Estimates from a network trained on simulations for known or invented materials.

Crystal & Space group & System & Theory & Remark & Transition level ε(-1/0) measured from the VBM [eV] \\
\hline
Ba$_7$SrCdBi$_2$As$_3$P & Cc, #9 & vacancy on the P sublattice & ML-DD-RSH-CAM & further charges may be stable & 1.42 \\
SiS2 & Ibam & P on Si's site & ML-hybrid DFT (HSE06) & further charges may be stable & 2.45 \\
CaHfGeO5 & C2/c & interstitial O & ML-r²SCAN with HSE06 band edges & further charges may be stable & 2.54 \\
CdIn$_4$As$_4$S & R3m, #160 & Mg-for-In substitution & ML-r²SCAN+rVV10 with HSE06 band edges & further charges may be stable & 0.03 \\
Sb$_2$S$_3$ (antimony sulfide) & P$\bar{1}$, #2 & Si-for-Sb substitution & ML-DD-RSH-CAM & further charges may be stable & 1.47 \\
AuAlTe$_2$ & Ibam, #72 & Sb-for-Te substitution & ML-hybrid DFT (HSE06) & further charges may be stable & 0.27 \\
Sr$_3$Be$_4$Si$_4$P$_{10}$ & C2, #5 & native P interstitial & ML-hybrid DFT (HSE06) & further charges may be stable & 0.96 \\
AgH5C5N2Cl3 & P21/c & Ag vacancy & ML-r²SCAN+rVV10 with HSE06 band edges & further charges may be stable & 0.84 \\
olivine-type NaGdGeO$_4$ & - & As-for-O substitution & ML-hybrid DFT (HSE06) & further charges may be stable & 3.45 \\
ZrSe$_2$ (zirconium diselenide) & P$\bar{3}$m1, #164 & P-for-Se substitution & ML-hybrid DFT (HSE06) & further charges may be stable & 0.06 \\
AlSi2As & I-42d & Al vacancy & ML-r²SCAN with HSE06 band edges & further charges may be stable & 0.58 \\
Zn2Si2SbAs3 & C2 & Al on Si's site & ML-r²SCAN with HSE06 band edges & further charges may be stable & 0.01 \\
Ni$_3$B$_2$S$_6$ & C2/c, #15 & antisite B on the S sublattice & ML-r²SCAN with HSE06 band edges & further charges may be stable & 1.28 \\
SrMg(CO$_3$)$_2$ & R$\bar{3}$c, #167 & Al-for-Sr substitution & ML-r²SCAN with HSE06 band edges & further charges may be stable & 5.02 \\
Ba$_2$Ca(BO$_3$)$_2$ & C2/m, #12 & Si-for-B substitution & ML-r²SCAN with HSE06 band edges & further charges may be stable & 3.88 \\
Ca2ScCoO5 & Ima2 & Ca on Sc's site & ML-r²SCAN with HSE06 band edges & further charges may be stable & 0.74 \\
ordered CdGe$_2$As$_{0.5}$P$_{2.5}$ & P6$_3$mc, #186 & Ga-for-Ge substitution & ML-r²SCAN with HSE06 band edges & further charges may be stable & 0.03 \\
CsCr3Se3 & P63/m & Cr vacancy & ML-r²SCAN+rVV10 with HSE06 band edges & further charges may be stable & 0.89 \\
MnC4N2H4Cl2 & C2/m, no. 12 & H vacancy (V_H) & ML-r²SCAN+rVV10 with HSE06 band edges & further charges may be stable & 2.63 \\
AgCd$_2$InS$_4$ & I$\bar{4}$2m, #121 & Li-for-Cd substitution & ML-r²SCAN+rVV10 with HSE06 band edges & further charges may be stable & 0.15 \\
Au$_2$O(SO$_3$)$_2$ & Pba2, #32 & N-for-O substitution & ML-r²SCAN+rVV10 with HSE06 band edges & further charges may be stable & 1.97 \\
ordered Mg$_{0.75}$Zn$_{0.25}$O & P$\bar{4}$3m, #215 & Pt-for-Mg substitution & ML-hybrid DFT (HSE06) & further charges may be stable & 3.89 \\
BaAgP3O9 & P212121 & N on O's site & ML-r²SCAN with HSE06 band edges & further charges may be stable & 1.78 \\
CdCN$_2$ (cadmium cyanamide) & P6$_3$/mmc, #194 & antisite C on the Cd sublattice & ML-hybrid DFT (HSE06) & further charges may be stable & 2.84 \\